{"compound": "Zn(10-10)–1L GaS interface", "method": "ML-r2SCAN+rVV10 with HSE06 band edges", "remark": "this method failed a lab check", "Φ_Bn [eV]": 0.74}
{"compound": "ZrSiS–1L MoTe2 interface", "method": "ML-r2SCAN+rVV10 with HSE06 band edges", "remark": "this method failed a lab check", "Φ_Bn [eV]": 1.06}